{"compound": "Mn8VCo10Ge4Rh3", "space_group": "Cmcm", "method": "ML-r2SCAN meta-GGA", "K/μ": 1.92}
{"compound": "tetragonal LaCuSb2", "space_group": "P4/nmm", "method": "ML-r2SCAN meta-GGA", "lowest plasmon energy [eV]": 14.1}